Estimates, from a fitted model

# ML-estimated atomic volume [Å³/atom]; ML-estimated bulk modulus [GPa]
Cs3.76Rb0.24EuBr6, 43 14.4
Sc2Mo4O15, 16.5 31.6
Sr₂Ni₂ClF₇, 14.3 70
K₃AgMo₂O₈, 16.9 35.4
Ca₂NiO₂Cu₂Se₂, 15.4 69
Rb6H6Se6O23F2, 15.8 24.4
KCaSb, 37 24.8
NiAg₆Ge₂O₈, 13.7 91